Source of all values: a machine-learned model estimating the named method's output, not calculations or measurements. Some random noise has been added.

Based on ML-r2SCAN, the work of separation (relaxed separated slabs minus the joined interface, per unit area, with the impurity on its preferred side) for Sn (100) on FeSi-structured CoSi (110) with 8.6 atoms of magnesium per square nanometre where the two meet (remark: not checked against measurements) is estimated at 1.3 J/m^2.
Our ML-HSE06 estimate of the complex binding energy for neutral defects (positive if bound) for La on Si's site next to S on Si's site in diamond cubic Si (Fd-3m) is 2.7 eV.
The ML-r2SCAN+rVV10 data give the work of adhesion (energy per area to part the interface into relaxed surfaces, leaving the impurity where the energy is lower) for the Rh (001)/zircon-structured ScPO4 (100) interface with 7.9e14 atoms/cm² of oxygen (remark: this method failed a lab check: a work of adhesion's change between two substrates) as 0.7 J/m^2.
In the case of the (Re_Si + Hf_Si) complex in silicon, the Eb (neutral defects, > 0 is attractive) from ML-HSE06 is about 1.6 eV.
The ML-HSE06 defect-defect binding energy for one nickel atom in place of a host Mo atom as a nearest neighbour of an extra titanium atom on the monolayer in ML MoSe2 (remark: all defects neutral) is about 4.6 eV.
ML-HSE06 predicts the pair binding energy for neutral pair from neutral constituents (positive = bound) for La on Si's site next to Zr on Si's site in zinc-blende SiGe (F-43m, an ordered alloy) to be 1.85 eV.
Within ML-r2SCAN, the bulk-to-interface transfer energy (dopant energy at the best interface site minus that in the semiconductor) for HfO2 on Si (001) with an interstitial platinum atom at the interface (remark: an idealized interface; a learned potential made the glass) comes to -0.66 eV.
Result for interstitial Mn next to interstitial Na in diamond-cubic Ge (Fd-3m), ML-HSE06 level, binding energy (positive if they attract) (between neutral defects): about 1.0 eV.
Applied to a monovacancy with three Be and one N substituted in its first shell in Si, ML-HSE06 gives the total binding energy (fully separated minus clustered, neutral charge states throughout) as 6.5 eV.
This section concerns one boron atom in an interstitial position where Pb meets Ge (001) (remark: an idealized interface), whose interface segregation energy (lowest-energy interface site minus semiconductor bulk site) in ML-r2SCAN is -2.64 eV.
Going by ML-r2SCAN, the interfacial segregation energy (energy at the preferred interface site, taking the semiconductor interior as zero) for interstitial copper where Er3Si5 meets Ge (001) (remark: an idealized interface) should be -2.3 eV.
If you need the Eb (positive = bound) for neutral pair from neutral constituents for the Sb_Ge–Co_i center in α-germanium, ML-HSE06 gives 0.67 eV.
ML-r2SCAN | zinc at a site normally held by Si at the junction of TiSi and SiGe (001) (remark: an idealized interface) | interfacial segregation energy (energy at the preferred interface site, taking the semiconductor interior as zero) | -1.8 eV
